Q: What does ML-r2SCAN give for Al3Sn5Ba2 (P-4m2)?
A: The bare plasma frequency ωpl is 4.99 eV.

Task: estimate the ML-r²SCAN+rVV10 with HSE06 band edges result for orthorhombic HfGeTe4(010) with an orthorhombic Rb2PtS2(011) overlayer.
Answer: valence-band edge of Rb2PtS2 above that of HfGeTe4 -0.15 eV

Task: estimate the ML-r2SCAN result for In2RhBa (Cmcm).
Answer: electrical resistivity at 300 K 32.8 uOhm cm

Task: estimate the ML-r²SCAN+rVV10 result for B0.75Nb0.25O1.75 glass (remark: a learned potential made the glass).
Answer: Young's modulus 42.3 GPa

Q: What does ML-r2SCAN give for ZnNi4Zr (F-43m)?
A: The mean linear CTE at 300 K is 10.8 ppm/K.

Q: What does ML-r²SCAN+rVV10 give for Al0.22Te0.78 glass (remark: a learned potential made the glass)?
A: The mass density (ρ) is 5.13 g/cm³.

Q: What does ML-HSE06 give for the (010) surface of Sn3GeO8 (Immm) (from the bulk band edges)?
A: The VBM depth below vacuum is 9.06 eV.

Task: estimate the ML-r²SCAN+rVV10 result for a (230)-oriented TeSe2 surface (Pbca) (from the bulk band edges).
Answer: VBM depth below vacuum 5.13 eV

Q: What does ML-r2SCAN give for the interface between crystalline HfTaN2 and a-HfO2, interfacial oxygen 7 nm⁻² (remark: a learned potential made the glass; this method failed a lab check)?
A: The metal gate effective work function is 4.39 eV.

Q: What does ML-r²SCAN+rVV10 give for two-layer Hf5P2S4 (remark: this method failed a lab check)?
A: The work of separation is 0.386 J m-2.

Task: estimate the ML-r²SCAN+rVV10 result for Si0.72Zr0.19Ge0.09O2 glass (remark: a learned potential made the glass).
Answer: Young's modulus 65 GPa

Task: estimate the ML-r2SCAN result for ThY3P4 (Cmmm).
Answer: shear modulus 65 GPa

Q: What does ML-r2SCAN give for a (100)-oriented Fe13Y6Gd6Sb3O44 surface (Cm)?
A: The γ_surf is 1.25 J m-2.

Task: estimate the ML-r²SCAN+rVV10 result for IrNb2TeS (P3m1).
Answer: E_form -0.66 eV per atom

Q: What does ML-r2SCAN give for Ta2Ga2SrO9 (R3)?
A: The hole effective mass is 5.4 mₑ.

Q: What does ML-HSE06 give for TlLi3Cl6 (C2/m)?
A: The estimated Eg is 3.58 eV.